Surrogate-model predictions for materials that may not exist (not simulated directly).

We ran ML-r2SCAN, of the electrons alone, at long wavelengths on GaTi3BO8 [I4/m] and found that its refractive index n is 2.3.
We ran ML-r2SCAN on B10H9BrN4Sn [P-1] and found that its r2SCAN band gap without spin-orbit coupling is 3.0 eV.
When Im-3m Nb(110) on I4/mmm RbAgO(101) is calculated with ML-r2SCAN+rVV10, the shortest nearest-neighbour distance across the interface is 2.0 angstrom.
When NiMn2O6 [P4_2/mnm] (T = 300 K) is calculated with ML-r2SCAN+U, the lattice thermal conductivity at a grain size of 100 nm is 15 W/(m K).
We ran ML-r2SCAN on La4ScTiGe6Ir8 [Pbcm] and found that its Fermi-level DOS including spin-orbit effects is 0.45 per eV per atom.
We ran ML-r2SCAN+rVV10 and r2SCAN on MgCaAs2S6 [R3] and found that its maximum polar-mode LO frequency ω_LO is 427 cm-1.
When BAsO3 [P2_1/c] is calculated with ML-r2SCAN, the cell volume per atom is 13 Å3/atom.
When OsRa3KO6 [R-3c] is calculated with ML-r2SCAN, the E(next same-spin CB) − E(lowest CB) is 0.0 eV.